Estimated by a model fitted to DFT

## Cr3Si(100) (Pm-3n) grown on Ta3B2(110) (P4/mbm)
ML-estimated r²SCAN+rVV10 results
ideal work of separation: 5.17 J m-2

## Pnma SrSnO3(010) on Fm-3m Cs2TeBr6(100)
ML-estimated r²SCAN+rVV10 results
ideal work of separation: 0.28 J m-2

## SrTl(110) (Pm-3m) grown on Pt3Ge(101) (I4/mcm)
ML-estimated r²SCAN+rVV10 results
ideal work of separation: 2.45 J m-2

## In(001) (I4/mmm) grown on Fe3Al(110) (Fm-3m)
ML-estimated r²SCAN+rVV10 results
ideal work of separation: 2.22 J m-2

## NaCl(100) (Fm-3m) grown on BiI3(01-12) (R-3)
ML-estimated r²SCAN+rVV10 results
ideal work of separation: 0.21 J m-2

## LaZn(100) (Pm-3m) grown on MoS2(0001) (P63/mmc)
ML-estimated r²SCAN+rVV10 results
remark: this method failed a lab check: work of separation
ideal work of separation: 1.43 J m-2

## TaN(100) (Fm-3m) grown on ZnIn2Te4(001) (I-4)
ML-estimated r²SCAN+rVV10 results
remark: this method failed a lab check: work of separation
ideal work of separation: 1.33 J m-2

## Pt3Sn(111) on Mo-terminated Mo3Si(110) (A15 type)
ML-estimated r²SCAN+rVV10 results
remark: this method has passed no lab check, and failed one on pairs that react
ideal work of separation: 3.96 J m-2

## Fm-3m Cu(111) on R-3m NaInSe2(10-14)
ML-estimated r²SCAN+rVV10 results
remark: this method failed a lab check: work of separation
ideal work of separation: 1.11 J m-2

## TiSi2(021) (Cmcm) grown on Si(110) (Fd-3m)
ML-estimated r²SCAN+rVV10 results
remark: this method failed a lab check: work of separation
ideal work of separation: 2.25 J m-2

## Fm-3m Ni(100) on Fm-3m Mg2Ge(111)
ML-estimated r²SCAN+rVV10 results
remark: this method failed a lab check: work of separation
ideal work of separation: 2.25 J m-2

## TiC(100) (Fm-3m) grown on ZnSb(001) (Pbca)
ML-estimated r²SCAN+rVV10 results
remark: this method failed a lab check: work of separation
ideal work of separation: 0.99 J m-2

## F-43m CdTe(100) on Pn-3m SiC2N4(100)
ML-estimated r²SCAN+rVV10 results
ideal work of separation: 1.32 J m-2

## Nb3Au(110) (Pm-3n) grown on K3AuO(110) (Pm-3m)
ML-estimated r²SCAN+rVV10 results
remark: this method failed a lab check: work of separation
ideal work of separation: 2.3 J m-2

## TaSi2(10-10) (P6422) grown on NaCl(100) (Fm-3m)
ML-estimated r²SCAN+rVV10 results
remark: this method failed a lab check: work of separation
ideal work of separation: 0.67 J m-2

## PrH2(110) (Fm-3m) grown on K(110) (Im-3m)
ML-estimated r²SCAN+rVV10 results
ideal work of separation: 0.46 J m-2

## InTe(100) (Fm-3m) grown on KPrO2(0001) (R-3m)
ML-estimated r²SCAN+rVV10 results
remark: this method failed a lab check: work of separation
ideal work of separation: 0.41 J m-2

## Ir4Si5(001) (P21/m) grown on Na(100) (Im-3m)
ML-estimated r²SCAN+rVV10 results
ideal work of separation: 1.46 J m-2

## LaCd(100) (Pm-3m) grown on CaTiO3(001) (Pnma)
ML-estimated r²SCAN+rVV10 results
remark: this method failed a lab check: work of separation
ideal work of separation: 1.73 J m-2

## ScB2(10-11) (P6/mmm) grown on V(110) (Im-3m)
ML-estimated r²SCAN+rVV10 results
ideal work of separation: 4.26 J m-2

## HfTe5(010) (Cmcm) grown on CoPt(101) (P4/mmm)
ML-estimated r²SCAN+rVV10 results
ideal work of separation: 1.04 J m-2

## Im-3m Na(110) on R3m ZrCl2(0001)
ML-estimated r²SCAN+rVV10 results
remark: this method failed a lab check: work of separation
ideal work of separation: 0.19 J m-2

## TaRu(110) (P4/mmm) grown on Fe(110) (Im-3m)
ML-estimated r²SCAN+rVV10 results
ideal work of separation: 4.84 J m-2

## Ag(001) on HfC(110) (rock salt type)
ML-estimated r²SCAN+rVV10 results
remark: this method has passed no lab check, and failed one on pairs that react
ideal work of separation: 2.45 J m-2

## Au(100) (Fm-3m) grown on SrHg(110) (Pm-3m)
ML-estimated r²SCAN+rVV10 results
ideal work of separation: 2.29 J m-2

## Ba2BiSbO6(10-14) (R-3) grown on KLuS2(10-14) (R-3m)
ML-estimated r²SCAN+rVV10 results
ideal work of separation: 0.89 J m-2

## TiW(100) (Fd-3m) [bcc (100)] grown on Pt3Si(110) (C2/m)
ML-estimated r²SCAN+rVV10 results
ideal work of separation: 4.96 J m-2

## Pm-3m ThRh3(111) on Fm-3m Ac(111)
ML-estimated r²SCAN+rVV10 results
ideal work of separation: 3.13 J m-2

## LaSe(100) (Fm-3m) grown on Re(10-10) (P63/mmc)
ML-estimated r²SCAN+rVV10 results
ideal work of separation: 2.67 J m-2

## P42/mnm MoO2(101) on P63mc InN(10-10)
ML-estimated r²SCAN+rVV10 results
remark: this method failed a lab check: work of separation
ideal work of separation: 1.34 J m-2

## Fm-3m Cu(110) on P-4m2 InGaSb2(100) [zincblende (110)]
ML-estimated r²SCAN+rVV10 results
remark: this method failed a lab check: work of separation
ideal work of separation: 2.07 J m-2

## LaSn3(100) (Pm-3m) grown on TaMoN(001) (P4/nmm)
ML-estimated r²SCAN+rVV10 results
ideal work of separation: 1.44 J m-2